Pbcn FeAl3Si2(110) on top of Pnnm BaBr2(110) by ML-r2SCAN+rVV10 with HSE06 band edges (remark: this method failed a lab check) -> Schottky barrier Φ_n 1.91 eV
I4/mmm WSi2(001) on top of Ima2 Ca2Ga2O5(110) by ML-r2SCAN+rVV10 with HSE06 band edges (remark: this method failed a lab check) -> Schottky barrier Φ_n 1.36 eV
P-6m2 WC(11-20) on top of P2_1/c Ag2SiS3(001) by ML-r2SCAN+rVV10 with HSE06 band edges (remark: this method failed a lab check) -> Schottky barrier Φ_n 1.09 eV
P63/mmc Pt2B(0001) on Fm-3m MgO(100) by ML-r2SCAN+rVV10 with HSE06 band edges (remark: this method failed a lab check) -> Schottky barrier Φ_n 4.07 eV
Im-3m Mo(100) on R-3 MnTiO3(01-12) by ML-r2SCAN+rVV10 with HSE06 band edges (remark: this method failed a lab check) -> Schottky barrier Φ_n 1.11 eV
Fm-3m ScSb(100) on top of I4_1/a BaWO4(101) by ML-r2SCAN+rVV10 with HSE06 band edges (remark: this method failed a lab check) -> Schottky barrier Φ_n 1.69 eV
P4/mmm TiAl(110) on top of R-3m CuGaO2(01-12) by ML-r2SCAN+rVV10 with HSE06 band edges (remark: this method failed a lab check) -> Schottky barrier Φ_n 0.81 eV
P4/mmm TaRu(110) on top of F-43m BeSe(110) by ML-r2SCAN+rVV10 with HSE06 band edges (remark: this method failed a lab check) -> Schottky barrier Φ_n 1.24 eV
Fm-3m Ni(100) on top of R-3m B(10-11) by ML-r2SCAN+rVV10 with HSE06 band edges (remark: this method failed a lab check) -> Schottky barrier Φ_n 1.57 eV
Fm-3m Ag(100) on top of Fm-3m Mg2Sn(110) by ML-r2SCAN+rVV10 with HSE06 band edges (remark: this method failed a lab check) -> Schottky barrier Φ_n 0.10 eV
Fm-3m Co2FeAl(110) on top of P-4m2 Si3Ge(112) [diamond structure (110)] by ML-r2SCAN+rVV10 with HSE06 band edges (remark: this method failed a lab check) -> Schottky barrier Φ_n 0.32 eV
Cmcm TiSi2(010) on top of P-42m AgIn5Se8(001) by ML-r2SCAN+rVV10 with HSE06 band edges (remark: this method failed a lab check) -> Schottky barrier Φ_n 0.22 eV
R-3m Bi(01-15) on top of Pnma SrY2O4(001) by ML-r2SCAN+rVV10 with HSE06 band edges (remark: this method failed a lab check) -> Schottky barrier Φ_n 2.41 eV
Fm-3m Rh(100) on I4/mmm Ba2HfS4(001) by ML-r2SCAN+rVV10 with HSE06 band edges (remark: this method failed a lab check) -> Schottky barrier Φ_n -0.63 eV
Im-3m Na(100) on top of 4H SiC(10-10) by ML-r2SCAN+rVV10 with HSE06 band edges (remark: this method failed a lab check) -> Schottky barrier Φ_n 1.94 eV
Pm-3m TbMg(100) on top of Fm-3m PbSe(110) by ML-r2SCAN+rVV10 with HSE06 band edges (remark: this method failed a lab check; 4f levels left out) -> Schottky barrier Φ_n -0.10 eV
Pm-3m ZrRu(110) on top of P-3m1 SnSe2(0001) by ML-r2SCAN+rVV10 with HSE06 band edges (remark: this method failed a lab check) -> Schottky barrier Φ_n 0.23 eV
Im-3m Ir3Ge7(110) on top of R-3 MgPdF6(21-3-2) by ML-r2SCAN+rVV10 with HSE06 band edges (remark: this method failed a lab check) -> Schottky barrier Φ_n 0.80 eV
Fm-3m Al(100) on top of Fm-3m YN(100) by ML-r2SCAN+rVV10 with HSE06 band edges (remark: this method failed a lab check) -> Schottky barrier Φ_n -0.23 eV
P2_13 CoSi(100) on top of P-4m2 Ga2AsP(100) [zincblende (110)] by ML-r2SCAN+rVV10 with HSE06 band edges (remark: this method failed a lab check) -> Schottky barrier Φ_n 1.12 eV
Pm-3m NiAl(111) on top of F-43m BeS(110) by ML-r2SCAN+rVV10 with HSE06 band edges (remark: this method failed a lab check) -> Schottky barrier Φ_n 1.61 eV
R-3m PtCoO2(01-12) on top of P2_1/c La2SiO5(100) by ML-r2SCAN+rVV10 with HSE06 band edges (remark: this method failed a lab check) -> Schottky barrier Φ_n 3.70 eV
Fm-3m TiN(100) on top of R-3c InF3(10-14), coincidence cell 2 by ML-r2SCAN+rVV10 with HSE06 band edges (remark: this method failed a lab check) -> Schottky barrier Φ_n 0.49 eV
Pnma TiSi(001) on top of P-4m2 InGaAs2(112) [zincblende (110)] by ML-r2SCAN+rVV10 with HSE06 band edges (remark: this method failed a lab check) -> Schottky barrier Φ_n 0.01 eV